Estimated by a model fitted to DFT

surrogate hybrid DFT (HSE06) gives Ni on Zr's site next to interstitial Fe in monoclinic ZrO2 (space group P21/c) an association energy (isolated defects minus complex) for Fermi level at the host's own trapped hole's level of 0.34 eV.
ML-estimated hybrid DFT (HSE06) gives a F-for-O substitution paired with vanadium in an interstitial position in rutile GeO2 (space group No. 136) an association energy (isolated defects minus complex) for F_O^{•} + vanadium_i^{×} + e⁻ → (F_O-vanadium_i)^{×} of 0.53 eV.
surrogate hybrid DFT (HSE06) gives In at a substitutional site paired with Si at a substitutional site in alpha-Ge an association energy (isolated defects minus complex) for neutral defects of 0 eV.
surrogate hybrid DFT (HSE06) predicts that a Mn-for-Al substitution paired with H in an interstitial position in wurtzite AlN (space group No. 186) has an association energy (isolated defects minus complex) for Mn_Al′ + H_i^{•} → (Mn_Al-H_i)^{×} of 1.31 eV.
ML-estimated hybrid DFT (HSE06) gives a C-for-O substitution paired with a W-for-Ti substitution in anatase TiO2 (remark: shallow levels aren't counted) a transition level (6+/4+) above Ev of 2.78 eV.
estimated hybrid DFT (HSE06) predicts that a vacancy of La next to interstitial Cu in hexagonal La2O3 (space group P-3m1) (remark: shallow levels aren't counted) has a double acceptor level (-/2-) above Ev of 2.7 eV.
surrogate DFT (r2SCAN) predicts that migration of the Cd interstitial in monoclinic HfO2 (+2 charge state) has a migration barrier of 2.31 eV.
ML-predicted hybrid DFT (HSE06) gives a C-for-B substitution paired with Mn in an interstitial position in cubic BN an association energy (isolated defects minus complex) for Fermi level at the valence band maximum of -1.57 eV.
surrogate hybrid DFT (HSE06) predicts that a vacancy of N next to interstitial Cl in wurtzite GaN (space group P63mc) (remark: shallow levels aren't counted) has a donor level (+/0) above Ev of 2.09 eV.
surrogate hybrid DFT (HSE06) gives an In-for-Sc substitution paired with interstitial Sc in cubic Sc2O3 an association energy (isolated defects minus complex) for neutral defects of 1.33 eV.
estimated hybrid DFT (HSE06) predicts that Se at a substitutional site paired with Cu in an interstitial position in diamond cubic Si (space group No. 227) has an association energy (isolated defects minus complex) for Fermi level at the valence band maximum of -0.68 eV.
ML-predicted hybrid DFT (HSE06) gives a Ba-for-Ga substitution paired with a F-for-As substitution in ZB GaAs an association energy (isolated defects minus complex) for Fermi level in the middle of the gap of 2.15 eV.
ML-predicted hybrid DFT (HSE06) predicts that a P-for-N substitution paired with a missing Si atom in β-Si3N4 (space group No. 176) has an association energy (isolated defects minus complex) for P_N^{×} + V_Si^{×} → (P_N-V_Si)^{×} of 5.94 eV.
ML-hybrid DFT (HSE06) gives H in an interstitial position paired with Na in an interstitial position in alpha-Al2O3 (space group No. 167) an association energy (isolated defects minus complex) for Fermi level at the conduction band minimum of 0.25 eV.
surrogate hybrid DFT (HSE06) predicts that Ge at a substitutional site paired with N in an interstitial position in cubic diamond (C) has an association energy (isolated defects minus complex) for neutral defects of 0.1 eV.
ML-predicted DFT (r2SCAN) predicts that migration of the Cr interstitial in zincblende BAs (+2 charge state) has a migration barrier of 2 eV.
ML-predicted hybrid DFT (HSE06) predicts that a vacancy of Ga next to a vacancy of Ga in InGaZnO4 (space group P2/m) (an ordered alloy) has an association energy (isolated defects minus complex) for Fermi level in the middle of the gap of 1.19 eV.
ML-estimated hybrid DFT (HSE06) gives V_O-mediated P_O diffusion in bixbyite In2O3 (+1 charge state) a migration barrier of 2.2 eV.
surrogate hybrid DFT (HSE06) predicts that a Fe-for-Ga substitution paired with a Ta-for-Ga substitution in monoclinic Ga2O3 has an association energy (isolated defects minus complex) for Fe_Ga^{×} + Ta_Ga^{••} → (Fe_Ga-Ta_Ga)^{••} of 0.09 eV.
ML-estimated hybrid DFT (HSE06) predicts that Nb migration by the vacancy mechanism in ZnSe (space group F-43m) (zinc-blende, on Zn's site, paired with a vacancy of Zn, charge +1) has a migration barrier of 1.74 eV.
ML-estimated hybrid DFT (HSE06) gives a Mg-for-Hf substitution paired with a S-for-O substitution in HfSiO4 (space group No. 141) an association energy (isolated defects minus complex) for Mg_Hf^{×} + S_O^{••••} → (Mg_Hf-S_O)^{••••} of 3.78 eV.
surrogate hybrid DFT (HSE06) gives migration of the As interstitial in fluorite-type CaF2 (-1 charge state) a migration barrier of 0.71 eV.
ML-predicted hybrid DFT (HSE06) predicts that Ni on Si's site next to Sb on C's site in 4H-SiC (space group P63mc) (remark: shallow levels aren't counted) has a donor level (+/0) above Ev of 0.99 eV.
ML-predicted hybrid DFT (HSE06) predicts that a S-for-O substitution paired with Be in an interstitial position in alpha-quartz SiO2 has an association energy (isolated defects minus complex) for neutral defects of 0.35 eV.